ML estimates for materials that may not exist (not first-principles results).

crystal & symmetry & system & method & remark & result \\
\hline
Cl1 F2 Y1 & P2$_1$/m, monoclinic & - & ML-hybrid DFT (HSE06) & - & estimated electronic band gap 6.85 eV \\
Ag1 Ga1 O2 & R$\bar{3}$m, rhombohedral & substitutional Y impurity at the Ag site & ML-r2SCAN with HSE06 band edges & further charges may be stable & (+1/0) level relative to the valence band maximum 1.95 eV \\
Ir & Pm$\bar{3}$n, cubic & isolated Al impurity & ML-DFT (r2SCAN) & - & E$_{sol}$ relative to the pure solute element -1.65 eV \\
As2 Ba4 Se1 & Cc, monoclinic & neutral Se vacancy, at the Se-rich extreme & ML-r2SCAN+rVV10 & - & formation energy 4.97 eV \\
ordered Rb$_{1.5}$Li$_{0.5}$CrO$_4$ & P$\bar{3}$m1, trigonal & - & ML-hybrid DFT (HSE06) & - & electronic dielectric constant 2.77 \\
O5 Sn1 Zn4 & Pca2$_1$, orthorhombic & - & ML-r2SCAN+rVV10 & - & effective mass of a hole (m*$_h$) 1.87 m_e \\
In2 O5 Sr2 & Ima2, orthorhombic & substitutional F impurity at the O site, growth conditions most conducive to defect formation & ML-r2SCAN with HSE06 band edges & further charges may be stable & midgap formation energy -0.16 eV \\
W$_3$Sn–a-HfO$_2$ interface & - & - & ML-DFT (r2SCAN) & a learned potential made the glass & unrelaxed work of adhesion 0.74 J/m^2 \\